Machine-learning estimates.

| Formula | Symmetry | Method | Effective mass of a hole (m*h) [m0] |
|---|---|---|---|
| C13H10I2N2O | C2/c | ML-r2SCAN+rVV10 | 5.3 |
| Sm(NH2ClO3)3·H2O | P-1 | ML-r2SCAN+rVV10 | 16.5 |
| C15H18I2O3 | P-1 | ML-r2SCAN+rVV10 | 7.1 |
| ordered CaMg0.25Cd0.75Si2O6 | C2 | ML-r2SCAN+U | 6.6 |
| C15H22AlNO | P-1 | ML-r2SCAN+rVV10 | 9.1 |
| CaMgGa4Sn2N8 | P-1 | ML-r²SCAN | 1.94 |
| Li2AlIO6 | R-3 | ML-r²SCAN | 2.75 |
| Ga3FeO6 | Cmc21 | ML-r2SCAN+U | 6.2 |
| Bi3NbO5Cl4 | P21/m | ML-r2SCAN+rVV10 | 1.84 |
| As2S3 | C2/m | ML-r2SCAN+rVV10 | 0.84 |
| Mg2BiO2(PO4) | Cmc21 | ML-r²SCAN | 4.2 |
| C6H14CuN2O6 | P21 | ML-r2SCAN+rVV10 | 15.7 |
| GdZr4PaBi6SO20 | P-1 | ML-r²SCAN | 3.14 |
| Bi25GaO39 | P1 | ML-r2SCAN+U | 6.2 |
| C12H8N4NiO2 | P21/c | ML-r2SCAN+rVV10 | 4.7 |
| InGaAg3I6Br | Immm | ML-r2SCAN+rVV10 | 0.55 |
| FrPbScCl6 | P-31c | ML-r2SCAN+rVV10 | 13.1 |
| MnCrSbF6 | C2/c | ML-r2SCAN+U | 14.7 |
| Li6HfZr2N6 | P-31m | ML-r²SCAN | 0.69 |
| SnGe2S6 | C2/c | ML-r2SCAN+rVV10 | 1.41 |
| CsNd(SO4)2·H2O | P21/c | ML-r²SCAN | 24.2 |
| Sn10H12N4O | P2/c | ML-r2SCAN+rVV10 | 1.04 |
| Ba5ZnB2IrS6O5 | C2/m | ML-r²SCAN | 4.2 |
| Cs2LiYbBr6 | Fm-3m | ML-r2SCAN+rVV10 | 1.99 |
| C6H9N3O5 | P-1 | ML-r2SCAN+rVV10 | 11.2 |
| LiIn(SiN2)2 | Pbcn | ML-r²SCAN | 1.83 |
| ScIn3Se6 | C2/m | ML-r2SCAN+rVV10 | 0.71 |
| Te5O14 | P-1 | ML-r2SCAN+U | 3.3 |
| Ag2Pb2US6 | C2/m | ML-r2SCAN+rVV10 | 0.82 |
| Sr3NiRhO6 | R-3c | ML-r2SCAN+U | 3.05 |
| SrNaF5 | C2/c | ML-r²SCAN | 6.4 |
| BaCdMnS3 | Cmcm | ML-r²SCAN | 2.77 |